Ge0.8Sn0.2? ML-estimated Young's modulus is 89 gigapascals.
# ML-estimated heat of formation of intermetallic Rb₅Cd₁₉: -0.13 eV/atom
Among its properties, cubic HfNbTaTiCrC₅ [Fm3̄m, cubic] has an ML-estimated Vickers hardness of 24.3 gigapascals.
Thanks — so RbH2Cl3 has an ML-estimated enthalpy of formation from the elements of -1.14 eV per atom, right?